# Properties predicted by machine learning for known or invented materials

Calculations on TiFe5Cu10P64 [C2] with ML-hybrid DFT (HSE06) yield an electronic polarisability of 85 Å³ per formula unit.